README: all listed values are machine-learned estimates of what the stated method would give and should not be cited as calculations or measurements. Some random noise has been added.

If ML-predicted r2SCAN is used for the Rh(001)/rutile-type IrO2(100) interface after the addition of C at 1/3 monolayer coverage (remark: not checked against measurements), the resulting relaxed separation energy per unit area is about 1.73 J/m².
Based on ML-predicted HSE06, the defect-defect binding energy for the 1NN complex of the Li interstitial with an extra Al atom between lattice sites in wurtzite AlN (remark: all defects neutral) is estimated at 1.0 eV.
In the case of TiN(001) on Ta2C(01-11) (anti-CdI2 structure) with 6.7 atoms of Cl per square nanometre where the two meet (remark: this method has passed no lab check, and failed one on pairs that react), the work of separation (relaxed separated slabs minus the joined interface, per unit area, with the impurity on its preferred side) from ML-predicted r2SCAN+rVV10 is about 0.6 J/m².
If ML-predicted HSE06 is used for SiGe containing Pt at a site normally held by Ge and Br at a site normally held by Si as nearest neighbours, the resulting pair dissociation energy (energy needed to split the neutral pair into isolated neutral defects) is 1.9 eV.
As for a single Li interstitial sitting between the amorphous Zr0.6Tm0.4O1.54N0.17 film and the Si(001) surface (remark: an idealized interface; a learned potential made the glass), the segregation energy (best interface site versus semiconductor bulk, negative values favour pile-up) with ML-predicted r2SCAN comes out at about -3.4 eV.
The ML-predicted HSE06 result for the pair binding strength (energy by which the neutral pair lies below its separate neutral constituents) of one Te atom in place of a host S atom adjacent to the Fe interstitial in zinc-blende ZnS is about 0.5 eV.
Result for the Be2SiV cluster in germanium, ML-predicted HSE06 level, vacancy-dopant cluster binding energy (amount by which the neutral cluster lies below all its isolated neutral parts): about 1.7 eV.
[ML-predicted HSE06] The neutral-state binding energy for the Nb_Ge substitutional defect next to a single Mg atom replacing Si in SiGe, ordered as zinc blende (the real alloy is random) is 2.1 eV.
Property: dopant segregation energy (best interface site relative to the semiconductor interior, negative if the interface is preferred); system: interstitial Ni located at the Si(111)/LaIr5 boundary (remark: an idealized interface); ML-predicted r2SCAN value: -1.53 eV.
